Estimated by a model fitted to DFT

[ML-r2SCAN+rVV10] Fm-3m Ca(100) on Fm-3m CaF2(111) (remark: this method failed a lab check: work of separation): work of separation = 0.6 J/m²
[ML-r2SCAN+rVV10] RuB2(001) grown on RuGa2(001) (remark: this method failed a lab check: work of separation): work of separation = 3.5 J/m²
[ML-r2SCAN+rVV10] SrCu2O2(101) grown on Na2Se(111): work of separation = 0.6 J/m²
[ML-r2SCAN+rVV10] Fd-3m LaNi2(100) on I4/mmm Na4OI2(001) (remark: this method failed a lab check: work of separation): work of separation = 0.4 J/m²